Estimated by a model fitted to DFT

ML-r2SCAN+rVV10 predicts that TaB(010) on a V6Si5(010) substrate has a work of interfacial separation of 4.78 J m-2.

ML-r2SCAN+rVV10 predicts that β-Co(110) on an A15 W(110) substrate has a work of interfacial separation of 5 J m-2.

ML-r2SCAN+rVV10 predicts that P-6m2 MoP(10-10) on F-43m ScPtSb(110) (remark: this method failed a lab check: work of separation) has a work of interfacial separation of 1.93 J m-2.

ML-r2SCAN+rVV10 predicts that LaPd3(110) on a Rb2O(110) substrate (remark: this method failed a lab check: work of separation) has a work of interfacial separation of 1.16 J m-2.